Formula & Symmetry & Case & Functional & Remark & Result \\
\hline
V$_{4}$Y$_{3}$Se$_{2}$O$_{15}$ & C2/c & - & ML-r²SCAN+U & - & bulk modulus 92 GPa \\
Bi$_{2}$BeMgF$_{14}$ & R3m & - & ML-r²SCAN & - & bulk modulus 23.0 GPa \\
Mg2Sn2IrRuPt2 & R-3m & - & ML-r²SCAN & - & plasma frequency 4.73 eV \\
NdScSb2 & I41/amd & (321) surface & ML-r²SCAN+rVV10 & - & surface energy 0.84 J/m² \\
Al(100) (Fm$\bar{3}$m)/RbTbSe$_{2}$(10$\bar{1}$4) (R$\bar{3}$m), coincidence cell 2 & - & - & ML-r²SCAN+rVV10 with HSE06 band edges & this method failed a lab check; 4f levels left out & electron barrier 0.89 eV \\
AuZn$_{2}$Ca$_{2}$ & C2/c & Au_Zn–Zn_Au double antisite, charge: 0 & ML-r²SCAN & - & energy to exchange two nearby atoms 0.19 eV \\
Cu(001) coating on SiO$_{2}$(100) (rutile structure) & - & - & ML-r²SCAN+rVV10 with HSE06 band edges & - & electron barrier 2.26 eV \\
Ca$_{2}$Al$_{2}$O$_{5}$(010) (Ima2) on GaAs(111)A (F$\bar{4}$3m), coincidence cell 2 & - & - & ML-r²SCAN+rVV10 with HSE06 band edges & - & valence offset (film less substrate) -3.08 eV \\
Ni(001) coating on CaWO$_{4}$(112) (scheelite type) & - & - & ML-r²SCAN+rVV10 with HSE06 band edges & - & electron barrier 1.36 eV \\
Y5Ge3 on Ga2AsP(110) & - & - & ML-r²SCAN with HSE06 band edges & this method failed a lab check & electron barrier 0.89 eV \\
Mo$_{5}$Si$_{3}$(110) (I4/mcm) on top of GeTe(100) (Fm$\bar{3}$m) & - & - & ML-r²SCAN+rVV10 & this method failed a lab check & work of separation 2.38 J/m² \\
bismuth-tin-sulfur glass (44 at.% Bi, 22 at.% Sn and 34 at.% S) & - & - & ML-r²SCAN with HSE06's shift & a learned potential made the glass; this method failed a lab check & predicted Tauc gap 0.64 eV \\
NaTa$_{0.75}$Sb$_{0.25}$O$_{3}$/Sr$_{0.5}$Pb$_{0.5}$HfO$_{3}$, (001) orientation, at the in-plane lattice constant of SrTiO$_{3}$ & - & - & an ML model of a dielectric-dependent hybrid + SOC & this method failed a lab check & electron barrier from the first layer into the second 0.50 eV \\
Al(111) coating on MgWO$_{4}$(010) (wolframite type) & - & - & ML-r²SCAN+rVV10 with HSE06 band edges & - & electron barrier 0.39 eV \\
rhombohedral CuHo2BaO5 & R-3 & - & ML-r²SCAN+U & - & bulk modulus 139 GPa \\
Pb$_{2}$InScS$_{4}$ & C2/c & gallium atom occupying a scandium lattice site & ML-r²SCAN+rVV10 with HSE06 band edges & further charges may be stable & transition level above valence band (0/-1) 0.46 eV \\